Predictions of a model fitted to DFT (not calculations)

| formula | symmetry | system | method | remark | result |
|---|---|---|---|---|---|
| amorphous 75HfO2–25Ta2O5 (mol%) | - | - | ML-r2SCAN with HSE06's shift | a learned potential made the glass; this method failed a lab check | predicted Tauc gap 4.88 eV |
| amorphous SiO2–HfO2 dielectric stack incorporating a layer of Zr–P–O with cation fractions of 75% Zr and 25% P | - | - | ML-r2SCAN | a learned potential made the glass; this method failed a lab check; the HfO2 is largely crystalline | threshold shift -0.179 V |
| BeS | F-43m | - | ML-r2SCAN, quasi-harmonic to first order | - | mean linear thermal expansion at 300 K by r2SCAN 6.6 10⁻⁶/K |
| Sc4AlN3 | P2/c, monoclinic | Al and N on each other's sites, charge: 0 | ML-r2SCAN | - | energy to exchange two nearby atoms 5.15 eV |
| LiEuTiO4 | Pbcm, orthorhombic | - | ML-r2SCAN | - | electronic permittivity 4.79 |
| Mg2ZnNiO4 | P2/m, monoclinic | - | ML-HSE06 | - | predicted band gap 4.53 eV |
| Ba3Nb2O8 | R-3m, rhombohedral | Ge_O | ML-HSE06 | further charges may be stable | transition level above valence band (0/-1) 4.00 eV |
| BaCO3(101)/BaMoO4(001) interface | - | - | ML-r2SCAN+rVV10 | this method failed a lab check | work of separation 0.69 J/m² |
| NiO(100) contacted by TaN(10-10) [P-6m2] | - | - | ML-r2SCAN+rVV10 with HSE06 band edges | this method failed a lab check | electron barrier 2.74 eV |
| RuCuZr2 | P4/nbm | - | ML-r2SCAN | - | energy of formation -0.39 eV/atom |
| ScMg2Rh | Cmcm | - | ML-r2SCAN | - | predicted band gap 0.00 eV |
| Mn2Al3Tc4Os3Pd12 | Pm, monoclinic | - | ML-r2SCAN | - | shear modulus 85 GPa |
| MgCoRh2N | P4/mmm, tetragonal | - | ML-r2SCAN | - | plasma frequency 3.11 eV |
| ScNiSb(100) contacted by Ta2GaC(0001) | - | - | ML-r2SCAN+rVV10 with HSE06 band edges | this method failed a lab check | electron barrier 0.22 eV |
| IrP2 | P2_1/c, monoclinic | V_Ir | ML-r2SCAN with HSE06 band edges | further charges may be stable | transition level above valence band (0/-1) 0.76 eV |
| TiGeO4 | Pmmm, orthorhombic | Ti and Ge on each other's sites, charge: 0 | ML-r2SCAN+U | - | energy to exchange two nearby atoms -0.25 eV |
| Cd3Ni3Sn2Te10 | Pnma, orthorhombic | - | ML-r2SCAN | - | shear modulus 16.3 GPa |
| YGa2N3 | Cmc21 | at 300 K | ML-r2SCAN | - | isotopically pure lattice thermal conductivity 18.4 W/(m K) |
| Mg4Cu3Ni3Te2O16 | Cm | neutral O vacancy, O-rich | ML-r2SCAN | - | defect formation energy 2.47 eV |
| film of Co(0001) on C49-structured TiSi2(010) | - | - | ML-r2SCAN+rVV10 | this method failed a lab check | work of separation 3.81 J/m² |
| BiPbSbO6 | P-31c, trigonal | - | ML-r2SCAN | - | shear modulus 58 GPa |
| InGa5N4 | Cmc21 | (111) surface | ML-r2SCAN | - | surface energy 1.09 J/m2 |
| Zr8N5Te4 | C2/m, monoclinic | (20-1) slab | an ML model of the study of adsorption in HSE06+D4 (starting from r2SCAN+rVV10's structures) | - | adsorption energy of H by HSE06+D4 -0.43 eV |
| amorphous Ge11Si9Se70Te10 | - | - | ML-r2SCAN with HSE06's shift | a learned potential made the glass; this method failed a lab check | predicted Tauc gap 1.46 eV |